Throughout this document, values are a machine-learned model's estimates of what the named functional would produce, not calculations or measurements. Some random noise has been added.

The estimated r2SCAN value of the solute segregation energy (energy with the dopant at its preferred interface site less that with it in the semiconductor) for interstitial Sc at the buried interface of Tl-covered Ge(110) (remark: an idealized interface) is -2.23 eV.
If estimated r2SCAN is used for the La3In/Si(001) heterointerface hosting one P atom in place of a host Si atom (remark: an idealized interface), the resulting interfacial dopant segregation energy is about -1.39 eV.
Entry for amorphous Sc2O3 on Si3Ge(001) with an extra Sc atom between lattice sites at the interface (remark: an idealized interface; a learned potential made the glass): estimated r2SCAN segregation energy (negative when the best interface site is more stable than a site inside the semiconductor) = -3.9 eV.
For Bi occupying one Si site at the interface of GdSi on SiGe(001) (remark: an idealized interface), the interfacial segregation energy (energy at the preferred interface site, taking the semiconductor interior as zero) at the estimated r2SCAN level of theory is -2.5 eV.
Q: What is the estimated r2SCAN segregation energy per atom (most stable interface position minus a position inside the semiconductor) for a substitutional N atom at the interface that SiGe(001) forms with V2Ga5 (remark: an idealized interface)? A: -2.4 eV.
For the V3Pt (relaxed from COD 1538794)/Ge(111) interface with the Hf_i defect (remark: an idealized interface), the estimated r2SCAN best-site segregation energy is -2.64 eV.
